crystal	symmetry	functional	remark	estimated band gap [eV]
Hf$_{6}$O$_{28}$Sc$_{3}$Sn$_{2}$Ta$_{3}$	Cm, No. 8	ML-HSE	-	5.00
Al$_{2}$Hg$_{3}$Te$_{6}$	R3, No. 146	ML-DD-r2SCANH with spin-orbit coupling	-	1.36
Ba$_{8}$C$_{8}$F$_{4}$MgN$_{16}$Ni	P2$_{1}$/c, No. 14	ML-HSE	-	4.09
Br$_{10}$Cr$_{6}$Ir	P$\bar{1}$, No. 2	ML-HSE	-	1.34
H$_{38}$In$_{30}$N$_{4}$O$_{6}$S$_{2}$	P$\bar{1}$, No. 2	ML-HSE	-	1.67
S$_{2}$Sc$_{2}$Se	Fddd, No. 70	ML-HSE	-	1.71
CoMnSe$_{3}$Tl	P2$_{1}$/m, No. 11	ML-HSE	-	0.75
Al$_{2}$Ba$_{2}$N$_{4}$Sr	Fmmm, No. 69	ML-HSE	-	2.18
neodymium carbodiimide	C2/m, No. 12	ML-GW (G₀W₀@r2SCAN)	4f levels left out	4.34
vanadium(III) oxyfluoride	Fdd2, No. 43	ML-HSE	-	2.60
KLiS$_{3}$Th	Cmcm, No. 63	ML-GW (G₀W₀@HSE06)	-	4.72
Ag$_{4}$LiO$_{8}$Ti$_{3}$	R$\bar{3}$m, No. 166	ML-HSE	-	0.00